ML estimates for real and hypothetical materials.

Crystal & Method & Remark & Formation energy [eV/atom] \\
\hline
a-Hf$_{25}$Zr$_{5.8}$Al$_3$O$_{66.2}$ & ML-r2SCAN+rVV10 & a learned potential made the glass & -3.7 \\
amorphous Si79Hf14Mg7 oxynitride with 16% N & ML-r2SCAN+rVV10 & a learned potential made the glass & -2.7 \\
amorphous Zr77Si15Ba5Al3 oxide & ML-r2SCAN+rVV10 & a learned potential made the glass & -3.5 \\
a-Lu$_{39.8}$B$_{3.9}$O$_{37.7}$N$_{18.6}$ & ML-r2SCAN+rVV10 & a learned potential made the glass & -2.9 \\
amorphous Zn83Cu17 oxide & ML-r2SCAN+rVV10 & a learned potential made the glass & -1.5 \\
a-Al$_{18.4}$La$_{12}$Sc$_{9.6}$O$_{60}$ & ML-r2SCAN+rVV10 & a learned potential made the glass & -3.5 \\
amorphous germanium-arsenic-tellurium (24 at.% Ge, 47 at.% As and 29 at.% Te) & ML-r2SCAN+rVV10 & a learned potential made the glass & 0.1 \\
amorphous Si58N42 at 2.604 g/cm³ & ML-r2SCAN+rVV10 & a learned potential made the glass & -0.7 \\
amorphous silver-tellurium-sulfur (5 at.% Ag, 60 at.% Te and 35 at.% S) & ML-r2SCAN+rVV10 & a learned potential made the glass & 0.1 \\
iron-zirconium-silicon-boron metallic glass (54 at.% Fe, 11 at.% Zr, 17 at.% Si and 18 at.% B) & ML-r2SCAN & a learned potential made the glass & -0.2 \\
tungsten-cobalt-iron-aluminum metallic glass (36 at.% W, 31 at.% Co, 18 at.% Fe and 15 at.% Al) & ML-r2SCAN & a learned potential made the glass & 0.2 \\
a-Al$_{33.6}$Y$_{6.4}$O$_{60}$ & ML-r2SCAN+rVV10 & a learned potential made the glass & -3.3 \\
a-Al$_{29.5}$Ge$_{4.9}$P$_{2.3}$Si$_{1.1}$O$_{62.1}$ & ML-r2SCAN+rVV10 & a learned potential made the glass & -2.9 \\
amorphous B87H13 at 2.857 g/cm³ & ML-r2SCAN+rVV10 & a learned potential made the glass & 0.3 \\
a-B$_{13.8}$W$_{8.7}$Zr$_{5.8}$P$_{3.9}$O$_{67.9}$ & ML-r2SCAN+rVV10 & a learned potential made the glass & -2.6 \\
amorphous Ni71P15B14 & ML-r2SCAN & a learned potential made the glass & -0.3 \\
amorphous Y74Si26 oxynitride with 12% N & ML-r2SCAN+rVV10 & a learned potential made the glass & -3.4 \\
amorphous Al73Sr27 oxide & ML-r2SCAN+rVV10 & a learned potential made the glass & -3.3 \\
scandium-phosphorus metallic glass (92 at.% Sc and 8 at.% P) & ML-r2SCAN & a learned potential made the glass & -0.2 \\
amorphous Ta51Co31Al18 oxide & ML-r2SCAN+rVV10 & a learned potential made the glass & -2.8 \\
amorphous Al61Hf39 oxide & ML-r2SCAN+rVV10 & a learned potential made the glass & -3.4 \\
a-Ba$_{20.9}$Hf$_{13}$Mg$_{9.6}$O$_{56.5}$ & ML-r2SCAN+rVV10 & a learned potential made the glass & -3.3 \\
a-Y$_{35.8}$Si$_{3.5}$O$_{60.7}$ & ML-r2SCAN+rVV10 & a learned potential made the glass & -3.8 \\
amorphous strontium-germanium-sulfur (61 at.% Sr, 24 at.% Ge and 15 at.% S) & ML-r2SCAN+rVV10 & a learned potential made the glass & -0.9 \\
a-Al$_{15.1}$Zr$_{14.4}$Hf$_{10.4}$O$_{36.1}$N$_{24.1}$ & ML-r2SCAN+rVV10 & a learned potential made the glass & -2.7 \\
amorphous germanium-antimony-selenium (8 at.% Ge, 65 at.% Sb and 27 at.% Se) & ML-r2SCAN+rVV10 & a learned potential made the glass & 0.0 \\
cobalt-niobium-hafnium-silicon metallic glass (71 at.% Co, 15 at.% Nb, 11 at.% Hf and 3 at.% Si) & ML-r2SCAN & a learned potential made the glass & 0.0 \\
amorphous Hf64W36 oxide & ML-r2SCAN+rVV10 & a learned potential made the glass & -3.1 \\
a-Al$_{23.9}$Ti$_{8.2}$Zr$_{5.2}$O$_{62.7}$ & ML-r2SCAN+rVV10 & a learned potential made the glass & -3.3 \\
amorphous Te21Si21Ta13S45 & ML-r2SCAN+rVV10 & a learned potential made the glass & -0.5 \\
molybdenum-aluminum-nickel-zirconium metallic glass (58 at.% Mo, 22 at.% Al, 13 at.% Ni and 7 at.% Zr) & ML-r2SCAN & a learned potential made the glass & 0.0 \\
a-La$_{17.1}$Al$_{10.6}$Si$_{10.2}$O$_{62}$ & ML-r2SCAN+rVV10 & a learned potential made the glass & -3.5 \\